Surrogate-model predictions

compound & symmetry & system & functional & binding energy Eb (Fe(Al)^{+} + Y(Al)^{+} → (Fe(Al)-Y(Al))^{2+}, positive = bound) [eV] \\
\hline
theta-Al2O3 & C2/m, No. 12 & defect pair of Al-site Y and Al-site Fe & ML-predicted HSE06 & 0.11 \\